Q: What does ML-r2SCAN+rVV10 with HSE06 band edges give for Fm-3m CsH(110) on R-3m Ba2NF(10-14)?
A: The valence offset (film less substrate) is -1.44 eV.

Q: What does ML-r2SCAN+rVV10 with HSE06 band edges give for the P3121 GaPO4 (10-10)/P63/mmc BN (0001) interface?
A: The valence offset (film less substrate) is -4.03 eV.

Q: What does ML-r2SCAN+rVV10 with HSE06 band edges give for the 4H SiC (10-10)/P42/mnm SnO2 (100) interface, coincidence cell 3?
A: The valence offset (film less substrate) is 1.90 eV.

Task: estimate the ML-r2SCAN+rVV10 with HSE06 band edges result for the I-42d AgAlS2 (103)/F-43m InP (111)B interface, coincidence cell 2.
Answer: valence offset (film less substrate) -0.81 eV

Q: What does ML-r2SCAN+rVV10 with HSE06 band edges give for Fm-3m Mg2Sn(111) on R-3m YOF(01-12), fit 2?
A: The valence offset (film less substrate) is 5.43 eV.

Q: What does ML-r2SCAN+rVV10 with HSE06 band edges give for the P63/mmc BN (0001)/R-3c Al2O3 (01-12) interface?
A: The valence offset (film less substrate) is 1.24 eV.

Task: estimate the ML-r2SCAN+rVV10 with HSE06 band edges result for the Fm-3m SrO (100)/C2/m AlNbO4 (20-1) interface.
Answer: valence offset (film less substrate) 0.61 eV

Q: What does ML-r2SCAN+rVV10 with HSE06 band edges give for the Pnnm CaBr2 (010)/F-43m GaAs (100) interface?
A: The valence offset (film less substrate) is -2.53 eV.

Task: estimate the ML-r2SCAN+rVV10 with HSE06 band edges result for P2/c YTaO4(11-1) on Pnma Sr2Sn(100).
Answer: valence offset (film less substrate) -5.22 eV

Task: estimate the ML-r2SCAN+rVV10 with HSE06 band edges result for the Fm-3m Na2Te (111)/Pnma CaSc2O4 (100) interface.
Answer: valence offset (film less substrate) 1.51 eV

Task: estimate the ML-r2SCAN+rVV10 with HSE06 band edges result for P41212 SiO2(101) on R-3c AlF3(0001).
Answer: valence offset (film less substrate) 2.84 eV

Task: estimate the ML-r2SCAN+rVV10 with HSE06 band edges result for R-3m KLaTe2(10-11) on Fm-3m KBr(100).
Answer: valence offset (film less substrate) 2.18 eV

Task: estimate the ML-r2SCAN+rVV10 with HSE06 band edges result for the Fddd Sc2S3 (001)/Pnma LaGaO3 (100) interface.
Answer: valence offset (film less substrate) 2.13 eV

Q: What does ML-r2SCAN+rVV10 with HSE06 band edges give for the Pnma TlAgTe (100)/P42/nmc HfO2 (100) interface?
A: The valence offset (film less substrate) is 3.00 eV.

Task: estimate the ML-r2SCAN+rVV10 with HSE06 band edges result for P63/mmc WSe2(0001) on I-42d CuGaSe2(101).
Answer: valence offset (film less substrate) 0.36 eV

Task: estimate the ML-r2SCAN+rVV10 with HSE06 band edges result for the I41/a CaMoO4 (001)/F-43m AlP (110) interface.
Answer: valence offset (film less substrate) -3.34 eV

Task: estimate the ML-r2SCAN+rVV10 with HSE06 band edges result for the I-42d CuInSe2 (110)/Pbcn Rh2S3 (100) interface.
Answer: valence offset (film less substrate) -0.03 eV

Q: What does ML-r2SCAN+rVV10 with HSE06 band edges give for the F-43m ZnS (110)/I4/mmm Ba2ZrS4 (001) interface?
A: The valence offset (film less substrate) is -0.15 eV.

Task: estimate the ML-r2SCAN+rVV10 with HSE06 band edges result for the Immm Na2PtO2 (011)/P21 Te2O5 (001) interface.
Answer: valence offset (film less substrate) 2.10 eV

Q: What does ML-r2SCAN+rVV10 with HSE06 band edges give for the Fm-3m BaF2 (111)/I4/mcm Ba3SiO5 (110) interface?
A: The valence offset (film less substrate) is -3.99 eV.

Task: estimate the ML-r2SCAN+rVV10 with HSE06 band edges result for P42/nmc HgI2(001) on P41212 SiO2(100).
Answer: valence offset (film less substrate) 2.53 eV

Q: What does ML-r2SCAN+rVV10 with HSE06 band edges give for I-42d CdSiAs2(110) on Cmc21 Ca3Ti2O7(110), fit 2?
A: The valence offset (film less substrate) is 3.25 eV.

Q: What does ML-r2SCAN+rVV10 with HSE06 band edges give for the I4/mmm Na2HgO2 (110)/R-3m Bi2Se3 (0001) interface?
A: The valence offset (film less substrate) is -0.11 eV.

Task: estimate the ML-r2SCAN+rVV10 with HSE06 band edges result for the P-4m2 InGaAs2 (001) [zincblende (100)]/Pnma CsPbBr3 (010) interface.
Answer: valence offset (film less substrate) 0.66 eV